Estimates, from a fitted model

# ML-estimated elastic constant C11 [GPa]; ML-estimated thermal conductivity [W/(m K)]; ML-estimated shear modulus μ [gigapascals]; ML-estimated bulk modulus K [GPa]
SmRu2Sn2, 176, 18.7, 45.4, 113
praseodymium dititanate, 300, 1.76, 82, 169
H2Mn0.01O2Zn0.99, 61, 6.9, 16.4, 37.7
BP<sub>2</sub>, 265, 35.9, 94, 98
V<sub>2</sub>Al<sub>17</sub>, 144, 19.6, 47.7, 91
Gd<sub>5</sub>V<sub>3</sub>Sc<sub>2</sub>S<sub>18</sub>, 111, 1.11, 36.6, 77
molybdenum monocarbide, 618, 130, 238, 351
Ta<sub>0.1</sub>W<sub>0.9</sub>, 508, 107, 155, 299
Y<sub>0.2</sub>Hf<sub>0.8</sub>O<sub>1.909</sub>, 357, 2.14, 96, 184
SnGeO4 (I41/amd), 334, 29.2, 95, 203
Fe<sub>2.925</sub>Ca<sub>0.081</sub>Mg<sub>0.069</sub>Al<sub>1.9</sub>Si<sub>2.91</sub>Ge<sub>0.09</sub>O<sub>12</sub>, 303, 4.17, 94, 178
ordered Cs<sub>1.5</sub>Na<sub>0.5</sub>CrSe<sub>4</sub>, 26.2, 0.64, 6.8, 14.7
ZnIr, 313, 89, 87, 221
Sr<sub>4</sub>Bi<sub>2</sub>O<sub>3</sub>, 88, 8.3, 25.6, 51
Ti<sub>0.2</sub>W<sub>0.8</sub>, 412, 70, 123, 271
ordered Al<sub>0.25</sub>In<sub>0.75</sub>As, 90, 7.1, 31.6, 63